AlAs0.8125Sb0.1875/In0.625Ga0.375As on GaSb(001) by ML-HSE06 + SOC (remark: this method failed a lab check) -> hole barrier from the first layer into the second -0.17 eV
Hg0.125Mg0.875S/Ge on InAs(001) by ML-HSE06 + SOC (remark: this method failed a lab check) -> hole barrier from the first layer into the second -2.15 eV